Surrogate-model predictions

| Crystal | Space group | System | Functional | Remark | Result |
|---|---|---|---|---|---|
| cassiterite (stannic oxide) | - | B_Sn–Cl_O | ML-HSE06 | shallow levels aren't counted | E(+/3+) - E_VBM 0.32 eV |
| 4H-carborundum | P6_3mc | Cl_C–Cl_C | ML-HSE06 | shallow levels aren't counted | E(+/2+) - E_VBM 2.24 eV |
| zinc-blende GaP | F-43m | Cd on Ga's site next to I on P's site | surrogate HSE06 | shallow levels aren't counted | E(-/+) - E_VBM 2.21 eV |
| corundum (aluminium oxide) | - | In_Al–Cl_i | ML-HSE06 | shallow levels aren't counted | E(+/2+) - E_VBM 0.48 eV |